Machine-learning estimates, not calculations

Crystal  Symmetry  System  Theory  Result
bixbyite In₂O₃  -  migration of the Ta interstitial, q = +1  ML-predicted DFT-r2SCAN  migration barrier 1.79 eV
monoclinic HfO2  P21/c  Nb on Hf's site next to Ta on Hf's site  ML-DFT-HSE06  E_bind (positive means attraction) for Nb_{Hf}• + Ta_{Hf}• ⇌ (Nb_{Hf}-Ta_{Hf})•• -0.15 eV